{"formula": "Rb3Mn2I2F5", "sg": "#139", "xc": "ML-r2SCAN+U+rVV10", "electron band mass [m_0]": 0.5}
{"formula": "Cs3OF", "sg": "#62", "xc": "ML-r2SCAN+rVV10", "electron band mass [m_0]": 0.4}
{"formula": "YScH2Br4", "sg": "#187", "xc": "ML-r2SCAN+rVV10", "electron band mass [m_0]": 4}
{"formula": "C15H9Br2NO3", "sg": "#2", "xc": "ML-r2SCAN+rVV10", "electron band mass [m_0]": 7}
{"formula": "Cs6Pb5GaBr18", "sg": "#2", "xc": "ML-r2SCAN+rVV10", "electron band mass [m_0]": 1.7}
{"formula": "LaSc3O6", "sg": "#206", "xc": "ML-DFT (r2SCAN)", "electron band mass [m_0]": 1.1}
{"formula": "Cu3Zn2O5", "sg": "#16", "xc": "ML-DFT (r2SCAN)", "electron band mass [m_0]": 2.8}
{"formula": "C10H10Br2O2", "sg": "#14", "xc": "ML-r2SCAN+rVV10", "electron band mass [m_0]": 4}
{"formula": "(S8)3(SbNb3)", "sg": "#160", "xc": "ML-r2SCAN+rVV10", "electron band mass [m_0]": 3}
{"formula": "LaSbO4", "sg": "I41/a", "xc": "ML-DFT (r2SCAN)", "electron band mass [m_0]": 0.5}
{"formula": "GeFeTiS4", "sg": "Cm", "xc": "ML-DFT (r2SCAN)", "electron band mass [m_0]": 1.1}
{"formula": "Rb3InS3", "sg": "#12", "xc": "ML-r2SCAN+rVV10", "electron band mass [m_0]": 0.4}
{"formula": "BaZn3Ti4O12", "sg": "#204", "xc": "ML-DFT (r2SCAN)", "electron band mass [m_0]": 0.9}
{"formula": "BaTeI6", "sg": "#162", "xc": "ML-r2SCAN+U+rVV10", "electron band mass [m_0]": 0.7}
{"formula": "Na2AlCrO4", "sg": "#198", "xc": "ML-r2SCAN+U", "electron band mass [m_0]": 2.4}
{"formula": "ordered Ge0.5Si0.5As", "sg": "#8", "xc": "ML-r2SCAN+rVV10", "electron band mass [m_0]": 0.3}
{"formula": "CaSnB2Se3S3", "sg": "#15", "xc": "ML-DFT (r2SCAN)", "electron band mass [m_0]": 0.6}
{"formula": "Rb17VNi9Cl46F2", "sg": "#128", "xc": "ML-r2SCAN+U", "electron band mass [m_0]": 8}
{"formula": "Zn7HgSe7S", "sg": "#63", "xc": "ML-r2SCAN+rVV10", "electron band mass [m_0]": 0.14}
{"formula": "LaY2Lu2InO9", "sg": "Pbam", "xc": "ML-DFT (r2SCAN)", "electron band mass [m_0]": 0.5}
{"formula": "Y2MgHfTe6", "sg": "P-31m", "xc": "ML-r2SCAN+rVV10", "electron band mass [m_0]": 0.6}
{"formula": "Al2CTe", "sg": "#122", "xc": "ML-DFT (r2SCAN)", "electron band mass [m_0]": 0.3}
{"formula": "Cs2RbNaSe2", "sg": "Ibam", "xc": "ML-r2SCAN+rVV10", "electron band mass [m_0]": 0.3}
{"formula": "B16H13FN2O2", "sg": "P-1", "xc": "ML-r2SCAN+rVV10", "electron band mass [m_0]": 7}